Surrogate-model predictions

{"formula": "zincite (ZnO)", "case": "complex of O-site C and a Ni interstitial (C_O–Ni_i)", "xc": "ML-predicted hybrid DFT (HSE06)", "remark": "shallow levels aren't counted", "transition level above valence band (+1/0) [eV]": 1.58}
{"formula": "wurtzite GaN", "sg": "P63mc", "case": "Mg on Ga's site next to interstitial vanadium (V, which isn't a vacancy)", "xc": "ML-predicted hybrid DFT (HSE06)", "remark": "shallow levels aren't counted", "transition level above valence band (+1/0) [eV]": 2.61}
{"formula": "HfZrO4", "sg": "Pc", "case": "Fe on Hf's site next to interstitial Fe, an ordered alloy", "xc": "ML-estimated hybrid DFT (HSE06)", "remark": "shallow levels aren't counted", "transition level above valence band (-1/-2) [eV]": 4.16}
{"formula": "zircon-type HfSiO4", "case": "complex of O-site Ga and Hf-site Sn (Ga_O–Sn_Hf)", "xc": "surrogate hybrid DFT (HSE06)", "remark": "shallow levels aren't counted", "transition level above valence band (0/-1) [eV]": 3.59}